Rough figures, taken from calculations and perturbed at random.

Question: For Mg on Zn's site next to interstitial F in InGaZnO4 (P2/m, an ordered alloy) (remark: Mg_Zn–F_i can rearrange into a lower defect; F_i can rearrange into a lower defect), what is the binding energy (positive if they attract) (between neutral defects) in approximate HSE? Answer: 0.72 eV.
Approximate PBE0 puts the transition level above valence band (0/-2) for a Ga atom occupying a Mg lattice site next to a Na atom occupying a Mg lattice site in MgO (Fm-3m, No. 225) at about 6.81 eV.
Our approximate r²SCAN estimate of the vacancy formation energy for Ir-vacancy-assisted migration of Ir-site Mo in fcc Ir is about 1.7 eV.
Evaluating the valence offset (film less substrate) for Pnma Sr2Sn(100) on Fm-3m Cs2SnCl6(100) with approximate r²SCAN+rVV10 with HSE06 band edges gives 2.7 eV.
Approximate r²SCAN puts the lowest energy found relative to the nearest pair (charge -2, 4.4 Å apart) for an Al atom occupying a Zr lattice site next to a N atom occupying an O lattice site in monoclinic ZrO2 (P21/c, No. 14) at -0.36 eV.
Modelling a TaCr2 contact on SiGe(110) (remark: this method failed its lab check) with approximate r²SCAN with HSE06 band edges, one finds that the electron barrier is about 0.54 eV.
Approximate r²SCAN predicts the unrelaxed work of separation for a FeNb gate electrode on a-HfO2 (remark: a learned potential made the glass) to be about 2.9 J/m².
We consider a Be atom occupying an Al lattice site next to an As vacancy defect in cubic AlAs, for which the approximate HSE transition level above valence band (0/-1) is 1.74 eV.
Property: segregation energy (from the interior of GaAs); system: the Mg-for-Ga or Mg-for-In substitution at the heterointerface of In0.25Ga0.75As on (001)-oriented GaAs (0.78×10¹⁴ cm⁻²); approximate r²SCAN value: -0.1 eV.
For a crystalline TaWN2 gate electrode on a-HfO2, with 4.5 O/nm² at the interface (remark: a learned potential made the glass), we find the approximate r²SCAN unrelaxed work of separation to be about 4.70 J/m².
With the approximate r²SCAN functional, the migration barrier (in all three dimensions) for As-vacancy-assisted migration of As-site Sb in zincblende AlAs (charge state +1) (remark: The lowest form's or the saddle's largest moves, in the smaller cell and then in HSE06, add up to over 0.8 Å, so HSE06's value is less sure) works out to 2.7 eV.
The approximate r²SCAN result for the segregation energy at the deepest site of P solute in Pd at 400 K is about -1.98 eV.
In this work, the hole barrier from the lower sheet into the upper for a PtTeSe/MoTe2 van der Waals heterostructure (remark: this method failed a lab check: barrier for holes) at the approximate r²SCAN+rVV10 with HSE06 band edges level is -0.07 eV.
Within approximate r²SCAN, the unrelaxed work of separation for crystalline Nb3Tl on amorphous Al2O3 with 4.5 O/nm² between them (remark: a learned potential made the glass) comes to 2.02 J/m².
For a Sc atom occupying a Hf lattice site next to a Ta atom occupying a Hf lattice site in polar orthorhombic HfO2 (Pca21, No. 29) (remark: some electrons of Sc_Hf–Ta_Hf(-5) may be the host's own; Sc_Hf–Ta_Hf(-5) may not be converged; some electrons of Ta_Hf(-4) may be the host's own), the binding energy (positive if they attract) (Sc_Hf(-1) + Ta_Hf(-4) → Sc_Hf–Ta_Hf(-5)) at the approximate HSE level of theory is -0.33 eV.
Going by approximate HSE, the binding energy (positive if they attract) (Y_Al(0) + H_i(-1) → Y_Al–H_i(-1)) for an Y atom occupying an Al lattice site next to interstitial H in 2H-AlN should be about 0.5 eV.
For In at a substitutional site next to Sb at a substitutional site in diamond-cubic Ge (Fd-3m, No. 227), the binding energy (positive if they attract) (between neutral defects) expected from approximate HSE is 1.48 eV.
Approximate r²SCAN+rVV10 with HSE06 band edges | hexagonal ZnS(0001)A [4H polytype] contacted by tetragonal WSi2(110) (remark: this method failed a lab check: a barrier's change between two metals on one substrate) | electron barrier | about 2.0 eV
